Calculated results with some random noise added

Hf0.5Zr0.5O2 in hafnia's polar orthorhombic form, with Hf and Zr in alternate (001) planes, La in place of one Hf atom paired with substitutional Sc on the Hf sublattice by approximate HSE06 (remark: the host may rearrange around La_Hf–Sc_Hf(+1); the host may rearrange around La_Hf–Sc_Hf(0)) -> +1/0 level relative to the VBM -0.29 eV
bixbyite In2O3 [Ia-3], Al on In's site by approximate HSE06 -> ε(+1/0) − E_V 0.35 eV
Si2N2O [Cmc21], F_O-V_Si pair by approximate HSE06 -> -1/-2 thermodynamic level (from VBM) 2.16 eV
alpha-quartz SiO2 [P3221], N at a site normally held by O with substitutional As on the Si site as its nearest neighbour by approximate HSE06 -> transition level above valence band (+1/0) 1.02 eV
diamond cubic Si [Fd-3m], Au on Si's site next to S on Si's site by approximate HSE06 -> (0/-1) level measured from the valence band maximum 1.04 eV
polar orthorhombic HfO2, first-neighbour pair formed by substitutional Y on the Hf site and substitutional Ta on the Hf site by approximate HSE06 (remark: some electrons of Ta_Hf–Y_Hf(-3) may be the host's own) -> thermodynamic charge transition level (-1/-3) from the valence band 5.16 eV
monoclinic ZrO2, F substituting for O as a nearest neighbour of one F atom in place of a host O atom by approximate HSE06 (remark: at or just beyond a band edge in HSE06) -> position of the 0/-1 level above the VBM 5.65 eV
α-Al2O3, C_Al substitution beside carbon replacing an aluminum atom by approximate HSE06 (remark: the host may rearrange around C_Al–C_Al(0); C_Al–C_Al(0) may not be converged) -> thermodynamic charge transition level (+2/0) from the valence band 2.9 eV